Estimates from a network trained on simulations for real and hypothetical materials

formula & space group & system & theory & remark & defect formation enthalpy with the Fermi energy at midgap [eV] \\
\hline
Ca2Nb2Zn2O9 & P21 & Ti on Nb's site, in the growth that favours it most & ML-r2SCAN with HSE06 band edges & further charges may be stable & -0.25 \\
zinc tantalate & Pbcn, #60 & Mn substituting for Zn, in the growth that favours it most & ML-r2SCAN with HSE06 band edges & further charges may be stable & -0.65 \\
LaB7C3N4 & P63/m & interstitial Cl, in the growth that favours it most & ML-r2SCAN with HSE06 band edges & further charges may be stable & 4.71 \\
Be$_2$MgP$_2$ & P$\bar{4}$m2, #115 & vacancy on the Mg sublattice, in the growth that favours it most & ML-r2SCAN+rVV10 with HSE06 band edges & further charges may be stable & 0.87 \\